- glassy titanium oxynitride (N/(N+O) = 0.35): ML-r²SCAN+rVV10 (remark: a learned potential made the glass) formation energy -2.5 eV/atom
- glassy Y₀.₉₃H₀.₀₇ (2.799 g/cc): ML-r²SCAN+rVV10 (remark: a learned potential made the glass) formation energy 0.1 eV/atom
- melt-quenched amorphous Co₀.₇₄Ni₀.₁₇Si₀.₀₉: ML-r2SCAN (remark: a learned potential made the glass) formation energy 0.0 eV/atom
- glassy Si₀.₆₂Ge₀.₃₄Ca₀.₀₄O₁.₉₆: ML-r²SCAN+rVV10 (remark: a learned potential made the glass) formation energy -2.6 eV/atom
- melt-quenched amorphous La₀.₈₆Al₀.₁₄: ML-r2SCAN (remark: a learned potential made the glass) formation energy -0.1 eV/atom
- glassy Hf₀.₆₇Al₀.₂₄Zr₀.₀₉O₁.₈₈: ML-r²SCAN+rVV10 (remark: a learned potential made the glass) formation energy -3.6 eV/atom
- glassy Si–N (59 at.% Si and 41 at.% N, 2.488 g/cc): ML-r²SCAN+rVV10 (remark: a learned potential made the glass) formation energy -0.6 eV/atom
- amorphous Si65W35 oxynitride with 38% N: ML-r²SCAN+rVV10 (remark: a learned potential made the glass) formation energy -1.9 eV/atom
- melt-quenched amorphous Fe₀.₇₇Co₀.₁₆Zr₀.₀₇: ML-r2SCAN (remark: a learned potential made the glass) formation energy 0.1 eV/atom
- glassy Ge₀.₃₄Sb₀.₁₁Se₀.₅₅: ML-r²SCAN+rVV10 (remark: a learned potential made the glass) formation energy -0.1 eV/atom
- glassy Ge₀.₁₈C₀.₄₈N₀.₀₈F₀.₂₆ (1.893 g/cc): ML-r²SCAN+rVV10 (remark: a learned potential made the glass) formation energy -0.5 eV/atom
- amorphous As40Ge23Se26Te11: ML-r²SCAN+rVV10 (remark: a learned potential made the glass) formation energy 0.0 eV/atom
- glassy Ge₀.₃₈Se₀.₅₂S₀.₁: ML-r²SCAN+rVV10 (remark: a learned potential made the glass) formation energy -0.2 eV/atom
- glassy Sn₀.₅₄Ga₀.₃₃Si₀.₀₉Zn₀.₀₄O₁.₈: ML-r²SCAN+rVV10 (remark: a learned potential made the glass) formation energy -1.9 eV/atom
- glassy Nb₀.₇₂B₀.₁₇Y₀.₁₁O₂.₂₂: ML-r²SCAN+rVV10 (remark: a learned potential made the glass) formation energy -2.9 eV/atom
- amorphous As10C5Te85: ML-r²SCAN+rVV10 (remark: a learned potential made the glass) formation energy 0.1 eV/atom
- glassy B₀.₃₉P₀.₃₆Ba₀.₁₄Al₀.₁₁O₁.₇₉: ML-r²SCAN+rVV10 (remark: a learned potential made the glass) formation energy -2.7 eV/atom
- melt-quenched amorphous Zr₀.₇₆Si₀.₁₄P₀.₁: ML-r2SCAN (remark: a learned potential made the glass) formation energy -0.5 eV/atom
- glassy Bi₀.₄₉Si₀.₃₃Ba₀.₁₈O₁.₅₇: ML-r²SCAN+rVV10 (remark: a learned potential made the glass) formation energy -2.3 eV/atom
- amorphous In40Zn36Sn15Ga9 oxide: ML-r²SCAN+rVV10 (remark: a learned potential made the glass) formation energy -1.7 eV/atom
- glassy Ga₀.₀₄Sb₀.₁Se₀.₈₆: ML-r²SCAN+rVV10 (remark: a learned potential made the glass) formation energy 0.0 eV/atom
- amorphous Ge74Ni26 oxide: ML-r²SCAN+rVV10 (remark: a learned potential made the glass) formation energy -1.7 eV/atom
- glassy Si₀.₅₃Zr₀.₃₂Mg₀.₁₅O₁.₈₅: ML-r²SCAN+rVV10 (remark: a learned potential made the glass) formation energy -3.2 eV/atom
- glassy Ge₀.₄Te₀.₁₂Se₀.₄₈: ML-r²SCAN+rVV10 (remark: a learned potential made the glass) formation energy -0.1 eV/atom